All results below come from a machine-learned surrogate that estimates what the named method would give; none is a calculation or measurement. Some random noise has been added.

For the Li(i)–Zn(Si) center in Si-I, the ML-predicted DFT-HSE06 E_bind for neutral pair from neutral constituents (positive = bound) is about 1.6 eV.
Entry for an interface between amorphous Al2Ti2O7 and Si(100) containing the Ga_Si substitutional defect (remark: an idealized interface; a learned potential made the glass): ML-predicted DFT-r2SCAN best-site segregation energy (interface minus semiconductor interior) = 0.19 eV.
Result for the Co_i defect attached to a single NV defect in diamond cubic silicon (Fd-3m) (remark: all defects neutral), ML-predicted DFT-HSE06 level, interstitial trapping energy: 3.8 eV.
ML-predicted DFT-HSE06 | the vacancy-centred AlP2V cluster in diamond-cubic germanium (Fd3̄m) | total complex binding energy (summed formation energies of the neutral constituents minus that of the neutral cluster) | 3.5 eV
The ML-predicted r2SCAN+rVV10 number for the work of separation (relaxed separated slabs minus the joined interface, per unit area, with the impurity on its preferred side) of Ru(0001) deposited over 3.6 atoms of oxygen per square nanometre on SrO(110) (remark: this method failed a lab check: a work of adhesion's change between two substrates) is 1.4 J/m2.
Checked the ML-predicted DFT-r2SCAN segregation energy per dopant atom for palladium at an interstitial site sitting between the Ti3Sb film and the Si(100) surface (remark: an idealized interface) and got about -1.7 eV.
We report the ML-predicted DFT-r2SCAN solute segregation energy (energy with the dopant at its preferred interface site less that with it in the semiconductor) for molybdenum at an interstitial site at the interface of WNi4 (relaxed from COD 1523560) on Si(111) (remark: an idealized interface) as about -2.6 eV.
Our ML-predicted DFT-HSE06 estimate of the association energy for neutral pair from neutral constituents (positive = bound) for a Ge vacancy neighboring an interstitial H atom in α-quartz germanium dioxide is about 5.3 eV.
The table lists the ML-predicted r2SCAN+rVV10 relaxed work of adhesion for Cu(111) deposited over an amount of sulfur equivalent to 0.13 ML on CaO(001) (remark: this method failed a lab check: a work of adhesion's change between two substrates) as 0.40 J/m2.
For a film of In(101) on ZrC(110) with nitrogen at 0.45 monolayer coverage at the interface (remark: this method has passed no lab check, and failed one on pairs that react), the ML-predicted r2SCAN+rVV10 work of separation is about 1.19 J/m2.
In the ML-predicted DFT-HSE06 description of diamond-cubic germanium (Fd-3m) containing the Zr_i defect attached to the S4V cluster, the capture energy (drop in energy on adding one neutral interstitial to the neutral cluster) is 2.63 eV.
What does ML-predicted DFT-r2SCAN give for the work of adhesion (energy per area to part the interface into relaxed surfaces, leaving the impurity where the energy is lower) of Pb(111) bonded to AlPO4(10-12) with chlorine at a coverage of 0.77 ML in between (remark: not checked against measurements)? about 0.26 J/m2.
Entry for the bismuth-scandium pair (Bi_F–Sc_Ca) in fluorite calcium fluoride: ML-predicted DFT-HSE06 binding energy (positive if they attract) (between neutral defects) = about 3.93 eV.
When Ba on Sc's site next to Br on O's site in cubic Sc2O3 (Ia-3) is treated with ML-predicted DFT-HSE06, the association energy (energy cost of separating the pair) for neutral pair from neutral constituents is 4.8 eV.
In the case of an interstitial copper atom attached to the vacancy-dopant cluster NV in Si (remark: all defects neutral), the stepwise interstitial binding energy from ML-predicted DFT-HSE06 is 3.6 eV.
Q: What is the ML-predicted DFT-HSE06 pairing energy for neutral pair from neutral constituents (energy cost of separating the pair) for the Bi-Ba pair (Bi_{O}–Ba_{Ga}) in monoclinic gallium(III) oxide? A: 1.4 eV.
Modelling the sodium interstitial at the interface that Ge(111) forms with NiSi2 (remark: an idealized interface) with ML-predicted DFT-r2SCAN, one finds that the segregation energy per atom (most stable interface position minus a position inside the semiconductor) is -0.89 eV.
